Estimated by a model fitted to DFT

Crystal, Functional, Remark, Result
Cu (111) on top of OsB2 (110) (ruthenium diboride type), ML-estimated r2SCAN+rVV10, "this method has passed no lab check, and failed one on pairs that react", separation work 3.38 J m-2
P-3m1 Ta2C(01-11) on I4/mmm TiH2(112), ML-estimated r2SCAN+rVV10, -, ideal work of separation (W_sep) 3 J m-2
I4/mcm Ta2B(101) on Cmcm CaSO4(001), ML-estimated r2SCAN+rVV10, this method failed a lab check: work of separation, ideal work of separation (W_sep) 0.79 J m-2
hexagonal CuAlO2 (10-10) on a cubic ZnSe (100) substrate, ML-estimated r2SCAN+rVV10, -, ideal work of separation (W_sep) 0.55 J m-2
tetragonal WB (112) on a cubic Li2S (110) substrate, ML-estimated r2SCAN+rVV10, this method failed a lab check: work of separation, ideal work of separation (W_sep) 1.15 J m-2
tetragonal CdSnAs2 (110) on a cubic SnF3 (110) substrate, ML-estimated r2SCAN+rVV10, -, ideal work of separation (W_sep) 0.49 J m-2
P63/mmc Cr2AlC(10-10) on Pm-3m BaSnO3(110), ML-estimated r2SCAN+rVV10, this method failed a lab check: work of separation, ideal work of separation (W_sep) 1.88 J m-2
zircon-type HfSiO4 (100) on a tetragonal GeO2 (100) substrate, ML-estimated r2SCAN+rVV10, -, ideal work of separation (W_sep) 0.33 J m-2
tetragonal TiAl3 (001) on an orthorhombic ZrPtGe (100) substrate, ML-estimated r2SCAN+rVV10, -, ideal work of separation (W_sep) 3.79 J m-2
body-centered cubic Na (100) on a face-centered cubic Au (100) substrate, ML-estimated r2SCAN+rVV10, -, ideal work of separation (W_sep) 1.62 J m-2
orthorhombic InS (010) on a rhombohedral InGaZnO4 (11-20) substrate, ML-estimated r2SCAN+rVV10, -, ideal work of separation (W_sep) 1.57 J m-2
Cmcm Sr3Sn2O7(100) on P-43m Cu3TaTe4(110), ML-estimated r2SCAN+rVV10, -, ideal work of separation (W_sep) 0.66 J m-2